# Surrogate-model predictions for materials that may not exist (not simulated directly)

formula, space group, theory, result
Y₂BiSe, P4mm, ML-r²SCAN+rVV10, transverse elastic wave velocity v_t 2.38 km/s
Y2Rh5SnP2, P4/mbm, ML-DFT-r2SCAN, imaginary part of the interband dielectric function at 5 eV 9.3
Ca₉MnO₈(AsO₄)₂, R3̄m, ML-r²SCAN+U+rVV10, maximum local magnetic moment 2.64 μ_B
Cs4Sr4Ag8I15Cl5, P-1, ML-r²SCAN+rVV10, volume per atom 36.7 Å3/atom
Ta₃V₂Rh, Cmmm, ML-DFT-r2SCAN, elastic constant C66 78.1 GPa
YZrFe₂Ir₁₂Pt₂, P1, ML-DFT-r2SCAN, largest principal plasma frequency 3.03 eV
LuTa₃O₉, Pnma, ML-r²SCAN + spin-orbit coupling, k-linear conduction-band spin-splitting coefficient 0.0000 eV Å
Ge₂Ir₉Zn₂Sn, C222, ML-DFT-r2SCAN, estimated band gap including spin-orbit coupling 0.00 eV